ML-HSE06 predicts that the As(O) defect in GeSe2O6 (space group P21/c) (remark: further charges may be stable) has a transition level above valence band (0/-1) of 3.55 eV.
ML-HSE06 predicts that the Si(N) defect in ZnSr4Ge2N6 (space group Fddd) (remark: further charges may be stable) has a transition level above valence band (0/-1) of 1.58 eV.
ML-HSE06 predicts that the Te(In) defect in In2SiTe (space group I-42d) (remark: further charges may be stable) has a transition level above valence band (0/-1) of 0.58 eV.
ML-r²SCAN with HSE06 band edges predicts that the N(S) defect in Ga3Al3TeSe4S (space group P31) (remark: further charges may be stable) has a transition level above valence band (0/-1) of 0.36 eV.
ML-HSE06 gives the Ti(Sc) defect in InScO3 (space group R-3) (remark: further charges may be stable) a transition level above valence band (0/-1) of 4.88 eV.
ML-r²SCAN with HSE06 band edges gives the N(O) defect in RhAlBa3O6 (space group R-3c) (remark: further charges may be stable) a transition level above valence band (0/-1) of 1.80 eV.
ML-r²SCAN with HSE06 band edges gives F on O's site in Sr2GeO4 (space group Pna21) (remark: further charges may be stable) a transition level above valence band (0/-1) of 3.95 eV.
ML-r²SCAN with HSE06 band edges gives the Ca(O) defect in Pd5Sr6O15 (space group C2) (remark: further charges may be stable) a transition level above valence band (0/-1) of 1.44 eV.
ML-DD-RSH-CAM gives an iron dopant on an erbium site in ErSbTe₃ (space group Pnma, orthorhombic) (remark: further charges may be stable; 4f levels left out) a transition level above valence band (0/-1) of 0.17 eV.
ML-r²SCAN with HSE06 band edges gives the Se(Be) defect in Be2CdSe3 (space group Ibca) (remark: further charges may be stable) a transition level above valence band (0/-1) of 1.82 eV.
ML-r²SCAN+rVV10 with HSE06 band edges gives the I(Bi) defect in half-Heusler BiRhHf (remark: further charges may be stable) a transition level above valence band (0/-1) of 1.03 eV.
ML-HSE06 gives F on Te's site in Bi2Te2S (space group R-3m) (remark: further charges may be stable) a transition level above valence band (0/-1) of 0.85 eV.
ML-HSE06 gives the Ni(Sr) defect in Sr2SbF (space group Fd-3m) (remark: further charges may be stable) a transition level above valence band (0/-1) of 0.52 eV.
ML-HSE06 predicts that the F(O) defect in strontium dioxide (space group C2/c) (remark: further charges may be stable) has a transition level above valence band (0/-1) of 1.67 eV.
ML-HSE06 gives the Ta(Sb) defect in Sr2SbN3 (space group C2/c) (remark: further charges may be stable) a transition level above valence band (0/-1) of 2.73 eV.
ML-HSE06 gives the Cu(Zn) defect in zinc monoselenide (space group F-43m) (remark: further charges may be stable) a transition level above valence band (0/-1) of 0.87 eV.
ML-r²SCAN+rVV10 with HSE06 band edges predicts that the V(S) defect in SrLiBS3 (space group Pnma) (remark: further charges may be stable) has a transition level above valence band (0/-1) of 3.41 eV.
ML-r²SCAN with HSE06 band edges gives the N(Se) defect in iron diselenide (space group Pnnm) (remark: further charges may be stable) a transition level above valence band (0/-1) of 0.99 eV.
ML-HSE06 gives the F(O) defect in Mo4BiRb5O16 (space group C2/c) (remark: further charges may be stable) a transition level above valence band (0/-1) of 4.44 eV.
ML-r²SCAN with HSE06 band edges predicts that the Cr(Be) defect in CdBeSi2P4 (space group I-4) (remark: further charges may be stable) has a transition level above valence band (0/-1) of 1.58 eV.
ML-DD-RSH-CAM predicts that the V(Sb) defect in wurtzite boron antimonide (remark: further charges may be stable) has a transition level above valence band (0/-1) of 0.33 eV.
ML-HSE06 predicts that the Ga(Si) defect in CdSiAsP (space group I212121) (remark: further charges may be stable) has a transition level above valence band (0/-1) of 0.03 eV.
ML-DD-RSH-CAM gives S on F's site in YF3 (space group Pnma) (remark: further charges may be stable) a transition level above valence band (0/-1) of 7.02 eV.
ML-HSE06 gives the V(Ta) defect in TaAg3Te4 (space group P-43m) (remark: further charges may be stable) a transition level above valence band (0/-1) of 0.70 eV.
ML-r²SCAN with HSE06 band edges predicts that the V(S) defect in BeMgS2 (space group P-4m2) (remark: further charges may be stable) has a transition level above valence band (0/-1) of 4.03 eV.
ML-HSE06 gives the V(Hg) defect in ordered Hg0.5Zn0.5Se (space group P-4m2) (remark: further charges may be stable) a transition level above valence band (0/-1) of 0.29 eV.
ML-r²SCAN+rVV10 with HSE06 band edges predicts that the Sb(Ge) defect in ordered GeSe0.5S0.5 (space group P21/m) (remark: further charges may be stable) has a transition level above valence band (0/-1) of 1.15 eV.
ML-HSE06 predicts that the Rb(Nb) defect in Nb3Li2RbO10 (space group P21/m) (remark: further charges may be stable) has a transition level above valence band (0/-1) of 1.49 eV.
ML-DD-RSH-CAM predicts that the N(Se) defect in disodium selenide (space group Fm-3m) (remark: further charges may be stable) has a transition level above valence band (0/-1) of 3.49 eV.
ML-HSE06 gives Te vacancy in MgGa2Te2S2 (space group R-3m) (remark: further charges may be stable) a transition level above valence band (0/-1) of 1.58 eV.
ML-r²SCAN with HSE06 band edges predicts that the Ca(Ga) defect in Ga6In4Mg6Ca9As20 (space group C2/c) (remark: further charges may be stable) has a transition level above valence band (0/-1) of 0.01 eV.
ML-r²SCAN with HSE06 band edges predicts that Mg on Y's site in YAl4N5 (space group Cmc21) (remark: further charges may be stable) has a transition level above valence band (0/-1) of 1.03 eV.